ML-HSE gives antisite Se on the Cd sublattice in Cd2TeSe (No. 160) (remark: further charges may be stable) a transition level above valence band (+1/0) of 0.19 eV.